However they are worded, all statements below give machine-learned estimates of the named method's results, not calculations or measurements. Some random noise has been added.

The short answer is that the ML-HSE06 E_bind (neutral pair from neutral constituents, positive means attraction) for C on Si's site next to Cd on Si's site in zinc-blende SiGe (F-43m, an ordered alloy) is 0.1 eV.
Modelling diamond-cubic Ge containing interstitial Li attached to a vacancy with four Sn on neighbouring lattice sites with ML-HSE06, one finds that the capture energy (drop in energy on adding one neutral interstitial to the neutral cluster) is about 0.77 eV.
If ML-HSE06 is used for the copper–lanthanum complex (Cu_i–La_Si) in zinc-blende SiGe (#216, atomically ordered alloy), the resulting complex binding energy for neutral defects (> 0 is attractive) is 2.1 eV.
According to ML-HSE06, the E_bind (neutral defects, energy released on pairing) for the Pt–B complex (Pt_Ge–B_i) in α-Ge equals 2.0 eV.
Evaluating the pair binding energy for neutral defects (> 0 is attractive) for the B(Si)–Hᵢ complex in zincblende SiGe (atomically ordered alloy) with ML-HSE06 gives 1.93 eV.
Next is B replacing Si paired with Hf replacing Ge (B_Si–Hf_Ge) in zinc-blende Si0.5Ge0.5 (atomically ordered alloy), where ML-HSE06 puts the binding energy for neutral pair from neutral constituents (energy released on pairing) at about 0.7 eV.
For diamond cubic silicon (Fd-3m) containing interstitial Pt attached to a vacancy whose nearest neighbours include four Zn, ML-HSE06 gives the incremental binding energy (separate cluster and interstitial minus the combined complex, all neutral) as 1.90 eV.
For the binding energy (positive if they attract) (between neutral defects) for an interstitial Mo atom complexed with a N substitutional (Mo$_\text{i}$–N$_\text{Si}$) in diamond cubic elemental silicon (Fd$\bar{3}$m), the ML-HSE06 value is 1.4 eV.
Property: binding energy E_b (neutral pair from neutral constituents, positive means attraction); system: the Zn-W pair (Zn(Ge)–W(i)) in zincblende Si0.5Ge0.5 (atomically ordered alloy); ML-HSE06 value: 1.20 eV.
ML-HSE06 | diamond-cubic Ge containing interstitial Ni attached to the vacancy-dopant cluster S3V | sequential binding energy (energy with which the preformed neutral cluster holds one further neutral interstitial) | 1.5 eV
Note on a defect pair of Ni on a lattice site and O on a lattice site in α-Ge: pairing energy (positive means attraction) for neutral defects with ML-HSE06 is about 1.4 eV.
For the S2V cluster in diamond cubic silicon (Fd-3m) with a single Pd interstitial attached (remark: all defects neutral), we find the ML-HSE06 interstitial-to-cluster binding energy to be 3.41 eV.
For the trap binding energy (last interstitial only, all species neutral, positive if trapped) of an extra Zn atom between lattice sites trapped by the P3V complex in Ge, ML-HSE06 yields 4.1 eV.
